Properties predicted by machine learning for materials that may not exist.

We ran ML-r2SCAN+U and HSE06 on Y₂CuMnO₆ (space group C2/m, No. 12) and found that its static dielectric constant ε0 is 17.2.

We ran ML-r2SCANh on DyO(NO₃) (space group Aem2, No. 39) and found that its static dielectric constant ε0 is 7.6.

When LiGe₃OsO₆ (space group R3̄c, No. 167) is calculated with ML-r2SCAN and HSE06, the static dielectric constant ε0 is 13.1.

We ran ML-r2SCAN on NH4CuF3 (space group Pna21) and found that its static dielectric constant ε0 is 7.1.

We ran ML-r2SCAN and r2SCAN+rVV10 on Sn₆TeSe₄O₉ (space group Pm, No. 6) and found that its static dielectric constant ε0 is 23.1.

When Mn(SO₂)₂(FeF₆)₂ (space group Fdd2, No. 43) is calculated with ML-r2SCAN+U and HSE06, the static dielectric constant ε0 is 5.89.

When Ba(N3)2 (space group P21/m) is calculated with ML-r2SCAN, the static dielectric constant ε0 is 7.4.

We ran ML-r2SCAN on LaAgNb₂O₇ (space group P4/mmm, No. 123) and found that its static dielectric constant ε0 is 113.

We ran ML-r2SCAN on Hf₁₅ReO₃₂ (space group P1, No. 1) and found that its static dielectric constant ε0 is 18.0.

We ran ML-r2SCAN+rVV10 and HSE06 on NbSb₂F₁₂ (space group P1̄, No. 2) and found that its static dielectric constant ε0 is 8.6.

When C₄H₁₄GaN (space group Pnma, No. 62) is calculated with ML-HSE06, the static dielectric constant ε0 is 3.97.

We ran ML-HSE06 on lanthana (space group P4̄m2, No. 115) and found that its static dielectric constant ε0 is 23.1.

When BaMgVF₆ (space group P312, No. 149) is calculated with ML-r2SCAN+U and HSE06, the static dielectric constant ε0 is 6.6.

We ran ML-r2SCAN and r2SCAN+rVV10 on Hg₃AsSe₄I (space group P6₃mc, No. 186) and found that its static dielectric constant ε0 is 16.3.

We ran ML-r2SCAN on Cs₃RbTi₄F₂₀ (space group P2₁, No. 4) and found that its static dielectric constant ε0 is 7.6.

When GeV3O9 (space group P4/ncc) is calculated with ML-r2SCAN+U, with HSE06's ε∞, the static dielectric constant ε0 is 7.5.

When Mg₃Ti₄Cu₆S₂O₂₃ (space group P6₃, No. 173) is calculated with ML-r2SCAN, the static dielectric constant ε0 is 16.5.

We ran ML-r2SCANh on Ba₂UVO₆ (space group R3̄m, No. 166) and found that its static dielectric constant ε0 is 24.5.

We ran ML-r2SCAN on Pr2O2Te (space group I4/mmm) and found that its static dielectric constant ε0 is 20.4.

When KAuBr4 (space group C2/c) is calculated with ML-r2SCAN and r2SCAN+rVV10, the static dielectric constant ε0 is 6.06.

We ran ML-r2SCAN on samarium hydroxide sulfate (space group P2₁/c, No. 14) and found that its static dielectric constant ε0 is 9.0.

When CaIn₄Se₇ (space group C2, No. 5) is calculated with ML-r2SCAN, the static dielectric constant ε0 is 10.3.

When CaSnF₆ (space group P312, No. 149) is calculated with ML-r2SCAN, the static dielectric constant ε0 is 4.77.

We ran ML-r2SCAN and r2SCAN+rVV10 on BiN₂F₃ (space group P2₁/m, No. 11) and found that its static dielectric constant ε0 is 7.9.

When Rb₄Sr₂TaNbN₂O₆ (space group P1̄, No. 2) is calculated with ML-r2SCAN, the static dielectric constant ε0 is 11.0.

When RbYCd₃Ga₄Se₉ (space group P1, No. 1) is calculated with ML-r2SCAN and r2SCAN+rVV10, the static dielectric constant ε0 is 12.0.

We ran ML-r2SCAN+U, with HSE06's ε∞ on V4SbAs3O16 (space group Pm) and found that its static dielectric constant ε0 is 13.4.

We ran ML-r2SCAN on Sc2(SeO4)(TeO3) (space group P21) and found that its static dielectric constant ε0 is 11.1.

When ZrSi2O6 (space group C2/c) is calculated with ML-r2SCANh, the static dielectric constant ε0 is 7.4.

When magnesium tantalate (space group R3, No. 146) is calculated with ML-r2SCAN and HSE06, the static dielectric constant ε0 is 35.7.

When PbTcF₆ (space group C2/m, No. 12) is calculated with ML-r2SCAN+U and HSE06, the static dielectric constant ε0 is 12.9.

When Mg₃Zn₃Mo₄O₁₄F₈ (space group P2₁, No. 4) is calculated with ML-r2SCANh, the static dielectric constant ε0 is 9.2.